Neural-network predictions for real and hypothetical materials.

[ML-r2SCAN+rVV10] Ga4SnSb2S (space group I-42m): highest phonon frequency = 292 cm-1
[ML-r2SCAN] Li2ScSi2 (space group No. 57): zero point energy = 51.1 meV/atom
[ML-r2SCAN] InSc6S4 (space group No. 63): permittivity at 633 nm (ε1) = -4.7
[ML-r2SCAN] SnPt6Ti5 (space group No. 65): colour CIELAB (L*) = 78.2
[ML-r2SCAN] In2Zr5Si2 (space group No. 64): absorption of a small sphere in water (400 to 700 nm) = 15.3 μm²/μm³
[ML-r2SCAN+rVV10] YBi3O4F4 (space group Pmm2): estimated least direct gap = 3.11 eV
[ML-r2SCAN+U] W2Fe3Al2O12 (space group No. 14): lead of parallel spins over the best other order = -10 meV per magnetic atom
[ML-r2SCAN+rVV10 with HSE06 band edges] R-3m NiBr2(0001) on Cmc21 Bi2SiO5(110): conduction offset (film less substrate) = -1.70 eV